Surrogate-model predictions

## monoclinic HfO2 (P21/c), Ta on Hf's site next to Ti on Hf's site
ML-estimated hybrid DFT (HSE06) results
binding energy (positive if they attract) (between neutral defects): 1.16 eV

## α-Al2O3 (R-3c), Ge on Al's site next to Sc on Al's site
surrogate hybrid DFT (HSE06) results
binding energy (positive if they attract) (Ge_Al(+1) + Sc_Al(0) → Ge_Al–Sc_Al(+1)): 0.13 eV

## beta-Ga2O3 (C2/m), Mo on Ga's site next to Mo on Ga's site
estimated hybrid DFT (HSE06) results
binding energy (positive if they attract) (Mo_Ga(+2) + Mo_Ga(+2) → Mo_Ga–Mo_Ga(+4)): -1.2 eV

## wurtzite GaN (P63mc), Sc on Ga's site next to interstitial vanadium (V, which isn't a vacancy)
ML-estimated hybrid DFT (HSE06) results
binding energy (positive if they attract) (Sc_Ga(0) + vanadium_i(+2) → Sc_Ga–vanadium_i(+2)): 0.35 eV

## silicon, Mn_i–Al_Si
ML-estimated hybrid DFT (HSE06) results
binding energy (positive if they attract) (Fermi level at the conduction band's bottom): 0.55 eV

## cadmium telluride, La_Cd–Br_Te
ML-estimated hybrid DFT (HSE06) results
binding energy (positive if they attract) (between neutral defects): 0.16 eV

## 4H-silicon carbide (No. 186), Pt_C–B_Si
ML-predicted hybrid DFT (HSE06) results
binding energy (positive if they attract) (between neutral defects): 3.34 eV

## zinc oxide, Zr_Zn–F_O
estimated hybrid DFT (HSE06) results
binding energy (positive if they attract) (F_O(+1) + Zr_Zn(+2) → F_O–Zr_Zn(+3)): -1.17 eV

## indium phosphide, Zr_In–Ca_In
ML-predicted hybrid DFT (HSE06) results
binding energy (positive if they attract) (Ca_In(-1) + Zr_In(+1) → Ca_In–Zr_In(0)): 0.32 eV

## aluminum nitride, Mn_Al–Br_N
ML-estimated hybrid DFT (HSE06) results
binding energy (positive if they attract) (Br_N(+2) + Mn_Al(-1) → Br_N–Mn_Al(+1)): 1.72 eV

## alpha-quartz silica (No. 154), Si_i–S_O
ML-predicted hybrid DFT (HSE06) results
binding energy (positive if they attract) (S_O(0) + Si_i(+2) → S_O–Si_i(+2)): 0.61 eV

## ordered Hf0.5Zr0.5O2 (No. 7), V_O–Ge_Zr, long-range-ordered alloy
estimated hybrid DFT (HSE06) results
binding energy (positive if they attract) (Ge_Zr(-1) + v_O(0) → Ge_Zr–v_O(-1)): 1.76 eV